Estimated by a model fitted to DFT

- Mo5Si3 (101) (I4/mcm)/PrHg (111) (Pm-3m) interface: ML-estimated r²SCAN+rVV10 work per unit area to separate the interface into two free surfaces 2.89 J/m2
- I4/mmm Pt2Si(112) on Pm-3m LaSn3(100): ML-estimated r²SCAN+rVV10 work per unit area to separate the interface into two free surfaces 2.46 J/m2
- YMg (100) (Pm-3m)/AgCu2PS4 (010) (Pmn2_1) interface: ML-estimated r²SCAN+rVV10 (remark: this method failed a lab check: work of separation) work per unit area to separate the interface into two free surfaces 4.1 J/m2
- Be (10-10) (P6_3/mmc)/TiSb2 (110) (I4/mcm) interface: ML-estimated r²SCAN+rVV10 work per unit area to separate the interface into two free surfaces 2.11 J/m2
- CuAl (001) (C2/m)/Zr3AlN (001) (Cmcm) interface: ML-estimated r²SCAN+rVV10 work per unit area to separate the interface into two free surfaces 3.23 J/m2
- Ru (10-10) (P6_3/mmc)/Pt2Si (101) (I4/mmm) interface: ML-estimated r²SCAN+rVV10 work per unit area to separate the interface into two free surfaces 3.68 J/m2
- ThRh3 (111) (Pm-3m)/Si (111) (Fd-3m) interface: ML-estimated r²SCAN+rVV10 (remark: this method failed a lab check: work of separation) work per unit area to separate the interface into two free surfaces 3.64 J/m2
- CaMoO4 (112) (I4_1/a)/TlInS2 (0001) (P6_3/mmc) interface: ML-estimated r²SCAN+rVV10 work per unit area to separate the interface into two free surfaces 0.28 J/m2
- TaS2 (0001) (P6_3/mmc)/RhSi (111) (P2_13) interface: ML-estimated r²SCAN+rVV10 work per unit area to separate the interface into two free surfaces 1.61 J/m2
- BeTe (110) (F-43m)/InSe (0001) (P6_3/mmc) interface: ML-estimated r²SCAN+rVV10 work per unit area to separate the interface into two free surfaces 0.17 J/m2
- TiRu (111) (Pm-3m)/BaGeO3 (001) (P2_12_12_1) interface: ML-estimated r²SCAN+rVV10 (remark: this method failed a lab check: work of separation) work per unit area to separate the interface into two free surfaces 1.33 J/m2
- V(110) on Sr-ended SrVO3(001) (cubic perovskite structure): ML-estimated r²SCAN+rVV10 (remark: this method has passed no lab check, and failed one on pairs that react) reversible work per unit area to separate the interface into two free surfaces 1.68 J/m2